| crystal | symmetry | method | work function [eV] |
|---|---|---|---|
| (011)-oriented Y10Al6Co3Ni surface | #51 | ML-DFT-r2SCAN | 3.17 |